formula; symmetry; theory; result
TlPbI3 (thallium lead iodide); Cmcm; ML-r2SCAN and r2SCAN+rVV10; clamped-ion dielectric permittivity ε(∞) 6.09
NaLiSi2O5; P21; ML-DFT-HSE06; clamped-ion dielectric permittivity ε(∞) 2.35
Hf2ON2; P1; ML-DFT-r2SCAN; electronic contribution to the dielectric constant from r2SCAN 6.69
SrMn3O4; Pnma; ML-DFT-HSE06; clamped-ion dielectric permittivity ε(∞) 4.01
KDyTe2; P-1; ML-r2SCAN and r2SCAN+rVV10; clamped-ion dielectric permittivity ε(∞) 5.99
PdWO4; Cmmm; ML-DFT-r2SCAN; electronic contribution to the dielectric constant from r2SCAN 8.3
CaFe2O4-type BaLa2O4; -; ML-DFT-PBEsol; clamped-ion dielectric permittivity ε(∞) 4.64
AgPbRuVO6; Cmc21; ML-DFT-r2SCAN; electronic contribution to the dielectric constant from r2SCAN 7.90